Surrogate-model predictions for possibly hypothetical materials (not calculations).

PuO2(SO4) [P21/c], at 300 K by ML-r²SCAN+U -> median free path ℓ of the phonons that carry heat 13.8 nm
monoclinic SbO(PaO4) [C2/c, No. 15], at 300 K by ML-r2SCAN -> median free path ℓ of the phonons that carry heat 31.2 nm
monoclinic Pb3AsSe4I [P2_1, No. 4], at 300 K by ML-r²SCAN+rVV10 -> median free path ℓ of the phonons that carry heat 8.4 nm
tetragonal LiBO2 [P4_12_12, No. 92], at 300 K by ML-r2SCAN -> median free path ℓ of the phonons that carry heat 74 nm